Surrogate-model predictions for possibly hypothetical materials (not calculations).

With ML-r²SCAN+rVV10, we obtain for tetragonal W5Si3 (100) on top of cubic ScF3 (100) a shortest nearest-neighbour distance across the interface of 2.03 angstrom.
With ML-r²SCAN+rVV10, we obtain for Pm-3m PdCu3(110) on Fm-3m NdN(100), fit 2 a shortest nearest-neighbour distance across the interface of 1.98 angstrom.
Calculations on P21/m TiS3(001) on Fd-3m Ge(100), fit 2 with ML-r²SCAN+rVV10 yield a shortest nearest-neighbour distance across the interface of 2.33 angstrom.
Calculations on Fm-3m VH2(111) on P-3m1 TiS2(0001) with ML-r²SCAN+rVV10 yield a shortest nearest-neighbour distance across the interface of 2.25 angstrom.
Calculations on C2/m Zn2V2O7(021) on P63/mmc WS2(0001) with ML-r²SCAN+rVV10 yield a shortest nearest-neighbour distance across the interface of 2.87 angstrom.
Calculations on cubic Bi2Sn2O7 (110) on top of hexagonal Mg (0001) with ML-r²SCAN+rVV10 yield a shortest nearest-neighbour distance across the interface of 1.90 angstrom.
Calculations on Pnna SnWO4(010) on Fm-3m K2SiF6(111) with ML-r²SCAN+rVV10 yield a shortest nearest-neighbour distance across the interface of 2.88 angstrom.
Calculations on orthorhombic PbO (100) on top of orthorhombic YAlO3 (110) with ML-r²SCAN+rVV10 yield a shortest nearest-neighbour distance across the interface of 2.73 angstrom.
Calculations on trigonal BiPO4 (10-10) on top of trigonal SnS2 (0001) with ML-r²SCAN+rVV10 yield a shortest nearest-neighbour distance across the interface of 2.95 angstrom.
With ML-r²SCAN+rVV10, we obtain for monoclinic CoGe (001) on top of hexagonal RhTe (10-10) a shortest nearest-neighbour distance across the interface of 2.36 angstrom.
With ML-r²SCAN+rVV10, we obtain for P21/m ZrTe3(10-1) on Cmcm La3TaO7(001) a shortest nearest-neighbour distance across the interface of 1.98 angstrom.
With ML-r²SCAN+rVV10, we obtain for tetragonal SrCu2O2 (100) on top of tetragonal AlGaAs2 (112) [zincblende (110)] a shortest nearest-neighbour distance across the interface of 1.80 angstrom.